Estimates for ideal, clean interfaces

Crystal, Method, Work of interfacial separation [J/m^2]
Fm-3m TiC(100) on Pm-3m NdHg(100), surrogate r2SCAN+rVV10, 2.3